Estimated by a model fitted to DFT

| compound | functional | work of interfacial separation [J/m2] |
|---|---|---|
| tetragonal MgH2(100)/cubic CdF2(110) interface | estimated r²SCAN+rVV10 | 1.59 |
| hexagonal MoSe2(0001)/hexagonal GaN(0001)B interface | estimated r²SCAN+rVV10 | 0.42 |